compound & symmetry & case & theory & remark & result \\
\hline
SnRh8Sb2 & Immm, No. 71 & - & ML-r²SCAN & - & electronic DOS at the Fermi energy 0.609 per eV per atom \\
La6Al2N & Fm-3m & - & ML-r²SCAN & - & ε″(633 nm) 18.2 \\
CdBaSe2S2 & Pmm2, No. 25 & - & ML-r²SCAN with spin–orbit coupling & - & CB spin splitting 0.1 meV \\
TiCuLaO6 & P-31c, No. 163 & - & ML-HSE06 & - & estimated Eg^dir 2.67 eV \\
Ta4MnAl7 & R-3m & - & ML-r²SCAN & - & product of electrical resistivity ρ and carrier mean free path λ 27.1 ×10⁻¹⁶ Ω m² \\
Pt2SnVHf2O12 & P1, No. 1 & - & ML-r²SCAN+U & - & hydrostatic pressure coefficient of the energy gap 0 meV/GPa \\
CuGd3O6 & P-1, No. 2 & - & ML-HSE06 & - & electronic polarisability 17.8 Å³ per formula unit \\
Zn9Zr2Ca & R-3m, No. 166 & - & ML-r²SCAN & - & elastic tensor component C33 169 GPa \\
Sn2Ca2SrBa & P-3m1, No. 164 & - & ML-r²SCAN & - & interband part of Im ε(ω) at a photon energy of 0.75 eV 3.07 \\
HfAg2TeO6 & R-3, No. 148 & - & ML-r²SCAN & - & polaron binding energy Ep (holes) 278 meV \\
Zr4Fe3LaO12 & Im-3, No. 204 & - & ML-r²SCAN+U & - & separation between the lowest conduction band and the next one of the same spin 0.05 eV \\
Zn2TaN3 & C2/c & La on Zn's site, in the growth that favours it most & ML-r²SCAN with HSE06 band edges & further charges may be stable & ΔEf(q = 0) with the Fermi energy at the VBM 2.87 eV \\